formula; symmetry; functional; remark; result
Sc₂Cu₃B₄; Cmce, orthorhombic; ML-r2SCAN; -; imaginary permittivity ε″ at 633 nm 16.4
LiH(100) with a Nb₄N₅(100) overlayer; -; ML-r2SCAN+rVV10 with HSE06 band edges; this method failed a lab check; barrier height ΦBp 2.69 eV